Formula  Theory  Remark  Interfacial cleavage energy [J m-2]
W (110) deposited on SnO₂ (101)  ML-r2SCAN+rVV10  this method failed a lab check  3.67
Zn (0001) deposited on WC-terminated W₂C (110)  ML-r2SCAN+rVV10  this method failed a lab check  2.66
Mo (110) deposited on Mo₅Si₃ (101)  ML-r2SCAN+rVV10  this method failed a lab check  4.87
NiAl(110) on TiO2(101) (rutile structure)  ML-r2SCAN+rVV10  this method failed a lab check  1.20
Cr (110) deposited on LaPO₄ (010)  ML-r2SCAN+rVV10  this method failed a lab check  0.94
Zr(0001) on ZnAl2O4(001) (spinel structure)  ML-r2SCAN+rVV10  this method failed a lab check  1.97
Ir (001) deposited on TaSi₂ (10−11)  ML-r2SCAN+rVV10  this method failed a lab check  5.17
NiAl(110) on ZnO(11−20) (wurtzite structure)  ML-r2SCAN+rVV10  this method failed a lab check  1.58